Surrogate-model predictions (not first-principles results)

Li₂GeTe₂S [No. 36], Neᵢ center by an ML model of the study of a defect (r2SCAN+rVV10, against HSE06's band edges) (remark: further charges may be stable) → defect formation energy at mid-gap under the most favorable growth conditions 1.04 eV
KNaSF6 [P312] by ML-r2SCAN → predicted Eg 4.91 eV
amorphous As80Al20 oxide by ML-r2SCAN (remark: a learned potential made the glass) → formation energy -2.08 eV per atom
KScGeS₄ [No. 4] by ML-HSE06 → predicted Eg 3.16 eV
KSr₂TaRh₂O₈(0001) surface [No. 166], from the bulk band edges by ML-HSE06 → VBM depth below vacuum 3.47 eV
ZnNbF6 [C2/m], (11-1) surface, from the bulk band edges by ML-HSE06 → VBM depth below vacuum 6.46 eV
TiAuZn₆ [No. 123] by ML-r2SCAN → predicted Eg 0.00 eV
non-crystalline hafnium-silicon-tellurium (4 at.% Hf, 42 at.% Si and 54 at.% Te) by ML-r2SCAN+rVV10 (remark: a learned potential made the glass) → elastic modulus (E) 23.8 GPa
non-crystalline Si₂₇.₃Hf₁₁.₂O₃₀.₈N₃₀.₈ by ML-r2SCAN with HSE06's shift (remark: a learned potential made the glass; this method failed a lab check) → predicted optical band gap (Tauc) 4.11 eV
Sr₄N₂ClF [No. 166] by ML-r2SCAN → me* 0.48 m₀
LaₓY₁₋ₓInO₃ (x = 0.5)/BaTiO₃ heterostructure, coherently strained to (001)-oriented PbSnO₃ by an ML model of a dielectric-dependent hybrid+SOC (remark: this method failed a lab check) → valence band offset ΔEv (positive if lower in BaTiO₃) -0.25 eV
film of TaSi₂ on diamond(111) by ML-r2SCAN with HSE06 band edges (remark: this method failed a lab check) → n-type Schottky barrier 4.19 eV